Machine-learning estimates, not calculations

Fm-3m Au(100) on P213 RhSi(110) | ML-r²SCAN+rVV10 | ideal work of separation (W_sep): 2.59 J m⁻²
rhombohedral RbErO₂(101̄4)/monoclinic PbTi₃O₇(100) junction | ML-r²SCAN+rVV10 | ideal work of separation (W_sep): 0.96 J m⁻²
D03 Fe₃Al(100)/cubic YPd₃(111) junction | ML-r²SCAN+rVV10 | ideal work of separation (W_sep): 2.91 J m⁻²
rhombohedral Ni₃S₂(011̄2)/orthorhombic PdS₂(001) junction | ML-r²SCAN+rVV10 (remark: this method failed a lab check: work of separation) | ideal work of separation (W_sep): 1.36 J m⁻²